Formula, Theory, Work per unit area to rigidly separate the interface [J m⁻²]
Mo(111)/monolayer WSSe (S side down), ML-r²SCAN+rVV10, 1.84
monolayer Bi2Te3 on Re(0001), ML-r²SCAN+rVV10, 1.71
monolayer WSi2N4 on ZrSiTe, ML-r²SCAN+rVV10, 0.29
Mo(110)/monolayer BiOCl, ML-r²SCAN+rVV10, 0.89
monolayer α-In2Se3 (tetrahedral In down) on NbSe2, ML-r²SCAN+rVV10, 0.24
Sb(01-12)/monolayer BiOCl, ML-r²SCAN+rVV10, 0.26
ZrSiTe/monolayer MoSe2, ML-r²SCAN+rVV10, 0.29
Ru(11-20)/monolayer ZrNCl, ML-r²SCAN+rVV10, 0.82
Pd(111)/monolayer MoSe2, ML-r²SCAN+rVV10, 1.32
monolayer ZrNCl on Cu3Au(111), ML-r²SCAN+rVV10, 0.35
monolayer GaSe on TiSe2, ML-r²SCAN+rVV10, 0.25
Hf(0001)/monolayer SnO, ML-r²SCAN+rVV10, 1.58